Machine-learning estimates, not calculations

Q: What does estimated r²SCAN+rVV10 give for ZrH2(101) (I4/mmm)/PbTiO3(100) (P4mm) (remark: this method failed a lab check: work of separation)?
A: The interfacial work of separation is 1.76 J/m².

Task: estimate the estimated r²SCAN+rVV10 result for I4/mmm TiGa3(001) on Pm-3m TaIr3(100).
Answer: interfacial work of separation 6.03 J/m²

Task: estimate the estimated r²SCAN+rVV10 result for Ag3Sn(021) (Pmmn)/PtSi(100) (Pnma).
Answer: interfacial work of separation 1.94 J/m²

Q: What does estimated r²SCAN+rVV10 give for R-3m Y2C(0001) on I4/mmm In(101)?
A: The interfacial work of separation is 2.2 J/m².

Q: What does estimated r²SCAN+rVV10 give for V3Sb(100) (Pm-3n)/NaH(100) (Fm-3m) (remark: this method failed a lab check: work of separation)?
A: The interfacial work of separation is 1.04 J/m².

Task: estimate the estimated r²SCAN+rVV10 result for Pd7Se2(001) (P21/c)/RuS2(100) (Pa-3) (remark: this method failed a lab check: work of separation).
Answer: interfacial work of separation 1.83 J/m²

Task: estimate the estimated r²SCAN+rVV10 result for CsH(110) (Fm-3m)/CuBr(110) (F-43m).
Answer: interfacial work of separation 0.36 J/m²

Task: estimate the estimated r²SCAN+rVV10 result for P63mc AlN(11-20) on R-3 MgTiO3(01-12).
Answer: interfacial work of separation 3.18 J/m²